Estimated by a model fitted to DFT

Formula; Symmetry; Case; Functional; Remark; Result
InGaZnO4; P2/m; Si on the O site next to an Y_Ga substitution, an ordered alloy; estimated HSE06; shallow levels aren't counted; +4/+2 level, VBM-referenced 1.5 eV
diamond cubic Si; Fd-3m; first-neighbour pair formed by the Si interstitial and the C-on-Si substitution; ML-HSE06; shallow levels aren't counted; +2/0 level relative to the VBM 0.34 eV
zinc-blende ZnS; F-43m; nearest-neighbor pair of substitutional Na on the Zn sublattice and Ba on the Zn site; surrogate HSE06; shallow levels aren't counted; 0/-1 level relative to the VBM 0.22 eV
HfZrO4; Pc; Ge on the Hf sublattice with substitutional C on the O site as its nearest neighbour, an ordered alloy; ML-HSE06; shallow levels aren't counted; ε(+4/+2) above the valence band maximum 2.81 eV
wurtzite GaN; -; interstitial Ga next to interstitial Ga; ML-HSE06; shallow levels aren't counted; (+1/0) level measured from the valence band maximum 2.83 eV
4H-SiC; P63mc; S_Si-Zn_Si complex; ML-predicted HSE06; shallow levels aren't counted; (+1/0) level measured from the valence band maximum 0.27 eV
polar orthorhombic HfO2; Pca21; As on Hf's site next to a vacancy of Hf; ML-HSE06; shallow levels aren't counted; -3/-5 ionization level above the VBM 4.12 eV
monoclinic ZrO2; P21/c; one C atom in place of a host O atom paired with In occupying one Zr site at nearest-neighbour distance; ML-estimated HSE06; shallow levels aren't counted; location of ε(+2/+1) above the valence band edge 3.18 eV
sapphire (Al2O3); -; nearest-neighbor pair of substitutional Sn on the Al sublattice and a Li_Al substitution; surrogate HSE06; shallow levels aren't counted; transition level above valence band (-1/-3) 6.71 eV
beta-Ga2O3; C2/m; complex of substitutional Be on the Ga site and one Y atom in place of a host Ga atom at nearest-neighbour separation; ML-predicted HSE06; shallow levels aren't counted; position of the +1/0 level above the VBM 0.7 eV
bulk 2H-WS2; -; Ga on W's site next to a vacancy of W; ML-HSE06; shallow levels aren't counted; transition level above valence band (-2/-3) 0.92 eV
zinc-blende ZnSe; -; Se substituting for Zn beside Se in place of one Zn atom; ML-estimated HSE06; shallow levels aren't counted; ε(0/-2) referenced to the valence band edge 2.03 eV
zinc-blende GaAs; -; nearest-neighbour pair of substitutional Na on the Ga site and substitutional Si on the As site; estimated HSE06; shallow levels aren't counted; (0/-1) level measured from the valence band maximum 0.21 eV
α-quartz SiO2; -; Se on O's site next to Zr on Si's site; surrogate HSE06; shallow levels aren't counted; position of the +3/+2 level above the VBM 0.7 eV
CaF2; Fm-3m; complex of barium in place of one calcium atom and a missing fluorine atom; surrogate HSE06; shallow levels aren't counted; +1/0 thermodynamic level (from VBM) 7.56 eV
wurtzite ZnO; -; Sn on Zn's site next to Ta on Zn's site; ML-estimated HSE06; shallow levels aren't counted; (+2/+1) level measured from the valence band maximum 2.29 eV